Task: estimate the ML-r2SCAN result for amorphous H37Li21C21N21 at 2.721 g/cm³ (remark: a learned potential made the glass).
Answer: static dielectric constant 8